At the ML-r2SCAN level, orthorhombic ScIn4 [No. 74] shows a B/G ratio of 3.27.